Machine-learning estimates, not calculations

- tetragonal TaO2 (110) on rhombohedral Pt3Te4 (0001): ML-estimated r²SCAN+rVV10 work of separation 0.58 J/m²
- tetragonal V3S (101) on cubic BeS (110): ML-estimated r²SCAN+rVV10 (remark: this method failed a lab check: work of separation) work of separation 1.4 J/m²